A fitted model's guesses for materials that may not exist (not simulated directly).

ML-r2SCAN+rVV10 run on amorphous Ni56Mg37Si7 oxide (remark: a learned potential made the glass) finished: elastic modulus = 111 GPa
ML-r²SCAN run on amorphous Mo61Ta19Nb20 (remark: a learned potential made the glass; the modulus is about 15% above a fully relaxed glass's) finished: elastic modulus = 146 GPa
ML-r2SCAN+rVV10 run on SiLaON glass (24.5 at.% Si, 13.2 at.% La, 49.2 at.% O and 13.1 at.% N) (remark: a learned potential made the glass) finished: elastic modulus = 90 GPa
ML-r2SCAN+rVV10 run on Ga-Te-Ge-Se glass (29 at.% Te, 27 at.% Ge and 12 at.% Se, balance Ga) (remark: a learned potential made the glass) finished: elastic modulus = 45.3 GPa
ML-r2SCAN+rVV10 run on aluminum phosphorus silicon oxide glass (Al0.5P0.43Si0.07O1.965) (remark: a learned potential made the glass) finished: elastic modulus = 75 GPa
ML-r2SCAN+rVV10 run on amorphous Si41B30Na29 oxide (remark: a learned potential made the glass) finished: elastic modulus = 42.2 GPa
ML-r2SCAN+rVV10 run on NbTaON glass (20 at.% Nb, 13.3 at.% Ta, 33.3 at.% O and 33.3 at.% N) (remark: a learned potential made the glass) finished: elastic modulus = 129 GPa
ML-r2SCAN+rVV10 run on Si0.691N0.309:H glass (32 at.% H, 2.160 g/cm3) (remark: a learned potential made the glass) finished: elastic modulus = 89 GPa
ML-r²SCAN run on Fe-B-C glass (12 at.% B and 2 at.% C, balance Fe) (remark: a learned potential made the glass; the modulus is about 15% above a fully relaxed glass's) finished: elastic modulus = 160 GPa
ML-r2SCAN+rVV10 run on amorphous B63H37 at 2.153 g/cm³ (remark: a learned potential made the glass) finished: elastic modulus = 280 GPa
ML-r2SCAN+rVV10 run on Ti-Se-Te glass (21 at.% Se and 21 at.% Te, balance Ti) (remark: a learned potential made the glass) finished: elastic modulus = 72 GPa
ML-r2SCAN+rVV10 run on GeTeSe3 glass (remark: a learned potential made the glass) finished: elastic modulus = 14.7 GPa
ML-r2SCAN+rVV10 run on amorphous W26Ge14Te60 (remark: a learned potential made the glass) finished: elastic modulus = 33.8 GPa
ML-r2SCAN+rVV10 run on Te-Se-Al-S glass (35 at.% Se, 21 at.% Al and 4 at.% S, balance Te) (remark: a learned potential made the glass) finished: elastic modulus = 22.3 GPa
ML-r2SCAN+rVV10 run on Se-Ge-Ga glass (16 at.% Ge and 8 at.% Ga, balance Se) (remark: a learned potential made the glass) finished: elastic modulus = 15.5 GPa
ML-r²SCAN run on Co-Hf-W-Nb glass (17 at.% Hf, 10 at.% W and 7 at.% Nb, balance Co) (remark: a learned potential made the glass; the modulus is about 15% above a fully relaxed glass's) finished: elastic modulus = 149 GPa